Estimated by a model fitted to DFT

According to ML-estimated r²SCAN+rVV10, Co(0001) on NiSi(210) (MnP structure) (remark: this method has passed no lab check, and failed one on pairs that react) has a work of separation of 3.54 J/m².
At the ML-estimated r²SCAN+rVV10 level, L12 NbRh₃(110) on a cubic CaS(100) substrate (remark: this method failed a lab check: work of separation) shows a work of separation of 1.53 J/m².
At the ML-estimated r²SCAN+rVV10 level, orthorhombic ZrSi(010) on a hexagonal LaGa₂(0001) substrate shows a work of separation of 2.31 J/m².
According to ML-estimated r²SCAN+rVV10, tetragonal Hf₃Si₂(100) on an orthorhombic Gd₃GaO₆(110) substrate (remark: this method failed a lab check: work of separation) has a work of separation of 2.24 J/m².
At the ML-estimated r²SCAN+rVV10 level, hexagonal Zr(101̄1) on a hexagonal BeO(112̄0) substrate (remark: this method failed a lab check: work of separation) shows a work of separation of 1.19 J/m².
According to ML-estimated r²SCAN+rVV10, I41/a SrMoO4(001) on Fm-3m TbN(100) has a work of separation of 0.91 J/m².
At the ML-estimated r²SCAN+rVV10 level, Pnnm Pd2B(010) on R-3m HgIn(11-20) shows a work of separation of 2.34 J/m².
At the ML-estimated r²SCAN+rVV10 level, tetragonal NbPd₃(001) on a tetragonal Mo₂N(001) substrate shows a work of separation of 4.13 J/m².